Output of a DFT surrogate for real and hypothetical materials:

At the ML-r2SCAN level, the (1 0 2) facet of RhNi$_2$Ge (P4/mmm) shows a surface energy γ of 1.85 J/m^2.

At the ML-r²SCAN+rVV10 level, the (10-11) surface of Ti3AlO2 (P63/mmc) shows a surface energy γ of 1.88 J/m^2.